ML estimates for real and hypothetical materials.

ML-r²SCAN+rVV10 run on amorphous Hf72Si28 oxynitride with 28% N (remark: a learned potential made the glass) finished: Young's modulus = 144 GPa
ML-r²SCAN+rVV10 run on amorphous Sn83Hf17 oxide (remark: a learned potential made the glass) finished: Young's modulus = 132 GPa
ML-r²SCAN+rVV10 run on amorphous Si65C23N8H4 at 2.191 g/cm³ (remark: a learned potential made the glass) finished: Young's modulus = 119 GPa
ML-r²SCAN+rVV10 run on amorphous Ge79Mo13W8 oxide (remark: a learned potential made the glass) finished: Young's modulus = 40.9 GPa